Surrogate-model predictions for real and hypothetical materials

Calculations on BaVF7 [P-6] with ML-r²SCAN shifted to the HSE06 gap with spin–orbit coupling yield an optical absorption edge at 1 μm⁻¹ (direct transitions only) of 4.17 eV.
With ML-DFT (r2SCAN), we obtain for Y8Si5As [I-4] an interband contribution to ε2 at 1.25 eV of 19.3.